Machine-learning estimates, not calculations

## V3B4(001) (Immm)/LiPd(10-10) (P-6m2) interface
surrogate r2SCAN+rVV10 results
work of interfacial separation: 3.65 J m⁻²

## Fd-3m HfW2(100) on Pnma Cd2GeAs4(001)
surrogate r2SCAN+rVV10 results
remark: this method failed a lab check: work of separation
work of interfacial separation: 3.07 J m⁻²

## Cu15Si4(100) (I-43d)/Pt(100) (Fm-3m) interface
surrogate r2SCAN+rVV10 results
work of interfacial separation: 4.71 J m⁻²

## Nb2Se9(001) (P-1)/ThCl4(001) (I41/amd) interface
surrogate r2SCAN+rVV10 results
work of interfacial separation: 0.24 J m⁻²

## Bi(01-12) (R-3m)/TaC(100) (Fm-3m) interface
surrogate r2SCAN+rVV10 results
work of interfacial separation: 0.95 J m⁻²

## LaBi(100) (Fm-3m)/CaSe(100) (Fm-3m) interface
surrogate r2SCAN+rVV10 results
remark: this method failed a lab check: work of separation
work of interfacial separation: 0.4 J m⁻²

## TbAs(100) (Fm-3m)/PbSe(100) (Fm-3m) interface
surrogate r2SCAN+rVV10 results
remark: this method failed a lab check: work of separation
work of interfacial separation: 0.53 J m⁻²

## Mo2B(001) (I4/mcm)/LaLuO3(100) (Pnma) interface
surrogate r2SCAN+rVV10 results
remark: this method failed a lab check: work of separation
work of interfacial separation: 2.03 J m⁻²